These calculated values have been blurred a little, so none is exact

A complex of Nb substituting for Hf and Sn substituting for Hf in monoclinic HfO2 was studied in approximate HSE06, where its association energy for Nb_Hf(0) + Sn_Hf(-2) → Nb_Hf–Sn_Hf(-2) equals 0.28 eV. A nearest-neighbor pair of a C atom at an interstitial site and Cl at a C site in 4H-SiC was studied in approximate HSE06 (remark: Cl_C–C_i(0) has rearranged away from the named sites), where its neutral complex dissociation energy equals 4.09 eV.